Rough figures, taken from calculations and perturbed at random

approximate HSE06 run on monoclinic HfO2 (space group P21/c), Mg on Hf's site next to Zr on Hf's site finished: complex binding energy (positive = bound) for Mg_Hf^{0} + Zr_Hf^{0} → (Mg_Hf–Zr_Hf)^{0} = -0.27 eV
approximate HSE06 run on wurtzite GaN (space group P63mc), Mn on Ga's site next to Sc on Ga's site finished: complex binding energy (positive = bound) for Mn_Ga^{0} + Sc_Ga^{0} → (Mn_Ga–Sc_Ga)^{0} = 0.45 eV